| crystal | symmetry | functional | bulk modulus [GPa] |
|---|---|---|---|
| Y2ZnO | R3m, no. 160 | ML-r2SCAN meta-GGA | 82 |
| Ra3Sm2O6 | I4/mmm, no. 139 | ML-r2SCAN meta-GGA | 84 |
| Rb2HfTeO6 | Fm-3m, no. 225 | ML-r2SCAN meta-GGA | 169 |
| Y3Ni2Zn | P4/mmm, no. 123 | ML-r2SCAN meta-GGA | 79 |
| NiCu5Nb4 | Pbcm, no. 57 | ML-r2SCAN meta-GGA | 181 |
| CrAgNb2 | Amm2 | ML-r2SCAN meta-GGA | 138 |
| ordered ZnTe0.5Se0.5 | P3m1, no. 156 | ML-r²SCAN+rVV10 | 58 |
| La4RuSi5O18 | P-4, no. 81 | ML-r2SCAN meta-GGA | 100 |